OK so Sc4Sn3 (space group R-3m) has an ML-estimated volume per atom of 23.9 Å³.
In the case of K1 Na1 O1, the room-temperature ML-estimated volume per atom is 17.12 Å³.
IIRC the ML-estimated volume per atom of Ba2B11H7S22 is around 19.68 Å³.
Cu7 Ir1's room-temperature ML-estimated mean atomic volume is 13.00 Å³.